Machine-learning estimates, not calculations

| compound | symmetry | case | theory | remark | result |
|---|---|---|---|---|---|
| ordered Hf<sub>0.5</sub>Zr<sub>0.5</sub>O<sub>2</sub> | Pc | fluorine–vacancy complex (F<sub>i</sub>–V<sub>Hf</sub>), atomically ordered alloy | ML-predicted DFT-HSE06 | - | E<sub>bind</sub> (Fermi level at the host's own trapped hole's level, energy released on pairing) 1.56 eV |
| wurtzite beryllium oxide | P6<sub>3</sub>mc | diffusion of oxygen-site arsenic via oxygen vacancies, q=+1 | ML-DFT-HSE06 | - | migration barrier 4.3 eV |
| wurtzite zinc oxide | P6<sub>3</sub>mc | Ti<sub>i</sub> diffusion, q=+2 | estimated DFT-HSE06 | - | migration barrier 1.18 eV |
| monoclinic hafnia | - | nitrogen–nitrogen complex (N<sub>i</sub>–N<sub>O</sub>) | ML-DFT-HSE06 | - | E<sub>bind</sub> (neutral defects, energy released on pairing) 2.47 eV |
| zincblende gallium arsenide | F-43m | Al<sub>i</sub> diffusion, q=-1 | surrogate DFT-r2SCAN | - | migration barrier 1.12 eV |
| diamond-cubic carbon | Fd-3m | Cl<sub>i</sub> diffusion, q=0 | ML-estimated DFT-r2SCAN | - | migration barrier 1.8 eV |
| diamond cubic silicon | - | nickel–copper complex (Ni<sub>i</sub>–Cu<sub>i</sub>) | ML-estimated DFT-HSE06 | - | E<sub>bind</sub> (Cu<sub>i</sub><sup>•</sup> + Ni<sub>i</sub><sup>×</sup> -> (Cu<sub>i</sub>-Ni<sub>i</sub>)<sup>•</sup>, energy released on pairing) 0.12 eV |
| wurtzite GaN | P63mc | C on Ga's site next to interstitial Ga | estimated DFT-HSE06 | - | E<sub>bind</sub> (C<sub>Ga</sub><sup>•</sup> + Ga<sub>i</sub><sup>•</sup> + e⁻ -> (C<sub>Ga</sub>-Ga<sub>i</sub>)<sup>•</sup>, energy released on pairing) 3.98 eV |
| sapphire (aluminum oxide) | - | zirconium–lithium complex (Zr<sub>Al</sub>–Li<sub>Al</sub>) | ML-estimated DFT-HSE06 | shallow levels aren't counted | (+/2+) double donor level below the conduction band 7.84 eV |
| orthorhombic disilicon dinitride oxide | Cmc2<sub>1</sub> | C<sub>i</sub> diffusion, q=-2 | ML-DFT-r2SCAN | - | migration barrier 1.97 eV |
| tetragonal germania | - | zirconium–magnesium complex (Zr<sub>Ge</sub>–Mg<sub>Ge</sub>) | estimated DFT-HSE06 | - | E<sub>bind</sub> (Mg<sub>Ge</sub><sup>•</sup> + Zr<sub>Ge</sub><sup>×</sup> -> (Mg<sub>Ge</sub>-Zr<sub>Ge</sub>)<sup>•</sup>, energy released on pairing) 0.32 eV |
| hexagonal La2O3 | P-3m1 | F on O's site next to interstitial Cl | estimated DFT-HSE06 | shallow levels aren't counted | (0/2+) transition level above the valence band 2.33 eV |
| monoclinic zirconium dioxide | P2<sub>1</sub>/c | vacancy–nitrogen complex (V<sub>Zr</sub>–N<sub>O</sub>) | surrogate DFT-HSE06 | shallow levels aren't counted | (3+/4+) transition level below the conduction band 4.79 eV |
| alpha-calcium fluoride | - | chlorine–aluminum complex (Cl<sub>F</sub>–Al<sub>Ca</sub>) | ML-DFT-HSE06 | - | E<sub>bind</sub> (Al<sub>Ca</sub>′ + Cl<sub>F</sub><sup>×</sup> -> (Al<sub>Ca</sub>-Cl<sub>F</sub>)′, energy released on pairing) 1.05 eV |
| Ga2O3 | C2/m | Mo migration by the vacancy mechanism, β-phase, on Ga's site, paired with a vacancy of Ga, charge -3 | estimated DFT-r2SCAN | - | migration barrier 2.3 eV |
| zinc-blende SiGe | F-43m | vacancy of Si next to interstitial Li, an ordered alloy | estimated DFT-HSE06 | shallow levels aren't counted | acceptor ionization energy (-/0) 0.38 eV |
| bulk 2H-tungsten disulfide | P6<sub>3</sub>/mmc | Se<sub>i</sub> diffusion, q=0 | surrogate DFT-r2SCAN | - | migration barrier 0.97 eV |
| IGZO | P2/m | hydrogen–zirconium complex (H<sub>i</sub>–Zr<sub>In</sub>), atomically ordered alloy | estimated DFT-HSE06 | - | E<sub>bind</sub> (E<sub>F</sub> at the CBM, energy released on pairing) -0.15 eV |
| wurtzite AlN | P63mc | B on Al's site next to Sn on Al's site | surrogate DFT-HSE06 | shallow levels aren't counted | (+/2+) double donor level above the valence band 0 eV |
| bixbyite In2O3 | Ia-3 | Ga on In's site next to interstitial K | estimated DFT-HSE06 | - | E<sub>bind</sub> (neutral defects, energy released on pairing) 0.26 eV |
| 3C-SiC | F-43m | Ag on C's site next to S on Si's site | ML-estimated DFT-HSE06 | - | E<sub>bind</sub> (E<sub>F</sub> at the CBM, energy released on pairing) 3.53 eV |
| rutile titanium dioxide | P4<sub>2</sub>/mnm | Cr<sub>i</sub> diffusion, q=+2 | ML-predicted DFT-r2SCAN | - | migration barrier 1.48 eV |
| rutile tin dioxide | P4<sub>2</sub>/mnm | iron–cobalt complex (Fe<sub>i</sub>–Co<sub>i</sub>) | ML-estimated DFT-HSE06 | - | E<sub>bind</sub> (Co<sub>i</sub><sup>•</sup> + Fe<sub>i</sub><sup>•</sup> -> (Co<sub>i</sub>-Fe<sub>i</sub>)<sup>••</sup>, energy released on pairing) -0.12 eV |
| CoSi2 | Fm-3m | As migration by the vacancy mechanism, fluorite-type, on Si's site, paired with a vacancy of Si | ML-DFT-r2SCAN | - | migration barrier 2 eV |